ML estimates (not calculations)

SrSe3 [P-42_1m, No. 113]
functional: ML-r2SCAN
mean electron mass: 0.58 m_e

CeNiSi [P4/nmm, No. 129]
functional: ML-r2SCAN
bulk modulus: 69 GPa

NaCu2In7P2 [P6_3/mmc, No. 194]
functional: ML-r2SCAN+rVV10
bulk modulus: 52 GPa

K0.5Na0.5TaO3/BiScO3, coherently strained to (001)-oriented SrTiO3
functional: an ML model of a dielectric-dependent hybrid with spin–orbit coupling
remark: this method failed a lab check
electron barrier from the first layer into the second: 0.63 eV

film of Re3Mg on ZrO2
functional: ML-r2SCAN
remark: a learned potential made the glass
unrelaxed work of separation: 2.60 J/m²

CaO [Pnma, No. 62], (100)-oriented surface, from the bulk band edges
functional: ML-HSE06
ionization energy: 4.62 eV

Ca2TiCo2Si7Ni2 [P4/m, No. 83], (130)-oriented surface
functional: ML-RPBE
adsorption energy of N by RPBE: -0.87 eV

film of Ba3Ti on Al2O3, interfacial oxygen 4.5 nm⁻²
functional: ML-r2SCAN
remark: a learned potential made the glass; this method failed a lab check
effective work function: 3.05 eV